Estimates, from a fitted model

# ML-estimated band gap [electron-volts]; ML-estimated thermal conductivity [W/m·K]; ML-estimated modulus of elasticity [gigapascals]; ML-estimated Debye temperature [kelvins]
Ba0.5C0.5ZrN2 = 2.5 4.0 130 370
RhHO2 = 2.1 12 203 514
Ga4Se3O = 2.3 5.6 54 223
orthorhombic Rb2HgCl2Br2 (Cmce) = 3.3 0.49 13.6 113
NaB3Sb2S10 = 2.4 1.3 30.5 236
Ga7P3Sb4 = 1.3 9 102 326
KBe2B0.98Yb0.02O3F2 = 8.4 3.6 88 512
CuBi(AsSe3)2 = 0.9 1.0 36.3 175
Li2Hg3I8 = 2.6 0.36 16.9 102
MgHg2.25Cd0.75Te4 = 0.76 0.69 35.8 147
CoAl2S4 = 2.0 3.0 92 391
BaScAgS3 = 2.2 1.1 83 279
Ba1.95Sr0.05ZrO4 = 4.6 2.0 149 407
Cs0.16Rb1.84PdBr6 = 1.5 0.66 16.6 128
RbInTe2 = 1.9 0.9 27.3 141
RbErHgSe3 = 2.4 0.68 42.9 160
Ba1.667Ca0.145H2.618Br = 3.2 1.6 45.9 231
NaFeRuIO4 = 1.2 3.1 61 271
P21/c Ag2S0.2Te0.8 = 0.25 0.24 36.1 147
Pb0.97Sr0.03Te0.45Se0.35S0.2 = 0.38 0.9 63 171
KScTe2 = 1.7 1.9 49.0 211
trigonal Sb0.7Y0.3SiS3 (P-31m) = 2.0 1.1 40.9 256
Sr2ReH11 = 3.7 2.1 51 334
orthorhombic Na5SbI2S3 (Pnnm) = 2.6 0.61 25.5 195